Q: What does ML-DFT-r2SCAN give for Tl2PdPt3N6 (space group Ibca)?
A: The estimated least direct gap with spin-orbit coupling is 0.57 eV.